Machine-learning estimates, not calculations

Task: estimate the ML-predicted r²SCAN+rVV10 result for a film of SiTe$_2$(0001) on ScGe(111).
Answer: work of separation 1.02 J/m²

Q: What does ML-predicted r²SCAN+rVV10 give for P6/mmm YB2(11-20) on C2/m NbSb2(001)?
A: The work of separation is 2.8 J/m².